Calculated results with some random noise added

Formula	Symmetry	Case	Method	Result
anatase TiO₂	I4₁/amd, no. 141	P hopping between interstitial positions, +5 charge state	approximate r2SCAN	migration barrier (in all three dimensions) 2.6 eV
rhombohedral LaAlO₃	R3̄c, no. 167	Mn hopping between interstitial positions, +2 charge state, unpaired electrons: 3	approximate r2SCAN	migration barrier (in all three dimensions) 2.4 eV
wurtzite GaN	P6₃mc, no. 186	P hopping between interstitial positions, +3 charge state	approximate HSE06	migration barrier (within the (0 0 1) plane) 1.14 eV
AlN	P63mc	Ru migration by the interstitial mechanism, wurtzite, charge +2	approximate HSE06	migration barrier (within the (0 0 1) plane) 3.46 eV
HfO2	P21/c	Ag migration by the interstitial mechanism, monoclinic, charge +2, unpaired electrons: 1	approximate HSE06	migration barrier (within the (1 0 0) plane) 2.85 eV
diamond-cubic Si	Fd3̄m, no. 227	migration of the Sb(Si)–V(Si) pair, +1 charge state	approximate r2SCAN	migration barrier (in all three dimensions) 1.33 eV
Si3N4	P63/m	Fe migration by the interstitial mechanism, β-phase, charge +1, unpaired electrons: 3	approximate HSE06	migration barrier (along [0 0 1]) 0.31 eV
fcc Pt	Fm3̄m, no. 225	migration of the Ni(Pt)–V(Pt) pair	approximate r2SCAN	migration barrier (in all three dimensions) 1.56 eV